Surrogate-model predictions

When a complex of a single Co interstitial and Nb occupying one Ti site at nearest-neighbour separation in rutile (TiO2) is calculated with estimated HSE06 (remark: shallow levels aren't counted), the ε(+1/0) − E_V is 3.09 eV. We ran ML-estimated HSE06 on a complex of P in place of one B atom and an Y atom occupying a B site in c-BN and found that its binding energy of the 0 complex is 0.66 eV. When interstitial Be immediately neighbouring C at a site normally held by Ge in alpha-Ge is calculated with ML-HSE06, the binding energy (Fermi level at mid-gap) is 0.93 eV. When a complex of Sb replacing a Si atom and a F_i interstitial in zinc-blende SiGe in F-43m (an ordered alloy) is calculated with ML-predicted HSE06, the binding energy (positive if they attract) (Sb_Si(+1) + F_i(-1) → Sb_Si–F_i(0)) is 0.41 eV. When a nearest-neighbor pair of a V_O vacancy and Mo in place of one Hf atom in monoclinic HfO2 is calculated with estimated HSE06 (remark: shallow levels aren't counted), the transition level above valence band (+1/0) is 3.67 eV. When the 1NN complex of Sc at a site normally held by Si with Al on the Si sublattice in β-Si3N4 is calculated with surrogate HSE06 (remark: shallow levels aren't counted), the ε(+1/0) referenced to the valence band edge is 0.03 eV. When Re occupying one Ga site in the first coordination shell of the Ni_i defect in wurtzite GaN is calculated with ML-HSE06, the binding energy (positive if they attract) (Re_Ga(-1) + Ni_i(0) → Re_Ga–Ni_i(-1)) is 0.81 eV. When a complex of Pd at a Si site and a Ni atom at an interstitial site in silicon is calculated with surrogate HSE06 (remark: shallow levels aren't counted), the transition level above valence band (0/-1) is 0.83 eV. We ran ML-estimated HSE06 on the Fe_Zr substitutional defect next to the Cu_Zr substitutional defect in Hf0.5Zr0.5O2 in hafnia's polar orthorhombic form, with Hf and Zr in alternate (001) planes and found that its binding energy (positive if they attract) (Cu_Zr(-3) + Fe_Zr(-2) → Cu_Zr–Fe_Zr(-5)) is -0.55 eV. We ran ML-r2SCAN on the 0 state of P interstitial in SiC (3C) and found that its migration energy is 1.6 eV. We ran surrogate HSE06 on a nearest-neighbor pair of Fe replacing an Al atom and F at an O site in sapphire (Al2O3) and found that its binding energy associated with F_O(+1) + Fe_Al(0) → F_O–Fe_Al(+1) is 0.13 eV. We ran ML-predicted HSE06 on a complex of a vacant N site and interstitial Cr in wurtzite AlN and found that its defect-pair binding energy for v_N(-2) + Cr_i(0) → v_N–Cr_i(-2) is 3.15 eV. When a nearest-neighbor pair of substitutional Mo on the La sublattice and substitutional Ge on the Al sublattice in rhombohedral LaAlO3 is calculated with surrogate HSE06 (remark: shallow levels aren't counted), the +4/+3 thermodynamic level (from VBM) is 1.8 eV. We ran ML-predicted HSE06 on a nearest-neighbor pair of rhenium substituting for indium and substitutional carbon on the indium sublattice in cubic InP in F-43m (remark: shallow levels aren't counted) and found that its +3/+2 level relative to the VBM is 0.44 eV. When C on As's site next to interstitial F in zinc-blende GaAs is calculated with ML-HSE06, the binding energy with pair and constituents neutral is 1.14 eV. We ran ML-r2SCAN on Mn interstitial in charge state +1 in bixbyite Y2O3 and found that its diffusion barrier is 0.79 eV.